Machine-learning estimates, not calculations

When migration of the copper interstitial in 4H-silicon carbide (neutral) is calculated with ML-r2SCAN, the migration barrier is 0.97 eV.

When migration of the tungsten interstitial in zinc-blende ZnSe (+2 charge state) is calculated with ML-estimated HSE06, the migration barrier is 0.94 eV.